Machine-learning estimates, not calculations

[ML-predicted HSE] zinc blende boron arsenide, B-vacancy-assisted migration of B-site Zr, net charge 0: migration barrier = 4.2 eV